Approximate values from a learned model for possibly hypothetical materials:

ML-r2SCAN+rVV10 run on Ga7Te7H7CSeS (Cm) finished: splitting between the lowest and second-lowest conduction bands = 0.31 eV
ML-r2SCAN shifted to the HSE06 gap run on TlRb2Ta3O10 (P4/mmm, #123) finished: refractive index at 589 nm (E ⊥ c) = 2.14
ML-r²SCAN run on ScNiMoSi (F-43m) finished: lowest bulk plasmon energy = 18.3 eV
ML-r2SCAN and HSE06 run on AuAlCr4Se8 (F-43m, #216) finished: maximum g33 over all directions = 10 mV m/N